Crystal & Space group & Method & Gap slope with pressure [meV/GPa] \\
\hline
monoclinic sodium vanadium fluoride NaVF$_6$ & C2/m, monoclinic & ML-DFT-r2SCAN & 1 \\
triclinic BaSbSe$_2$Cl & P$\bar{1}$, triclinic & ML-r²SCAN+rVV10 & -99 \\
monoclinic cesium titanium sulfide Cs$_2$TiS$_2$ & Pm, monoclinic & ML-DFT-r2SCAN & -1 \\
ZnVW2O6 & C2/c & ML-r²SCAN+U & -3 \\
Ba2GeTe2S2 & P21/m & ML-r²SCAN+rVV10 & -103 \\
hexagonal silver scandium fluoride Ag$_3$ScF$_6$ & P6$_3$22, hexagonal & ML-DFT-r2SCAN & -25 \\
SnGeSe2 & Pnma & ML-r²SCAN+rVV10 & -116 \\
Rb2CrO4 & Cmcm & ML-DFT-r2SCAN & -4 \\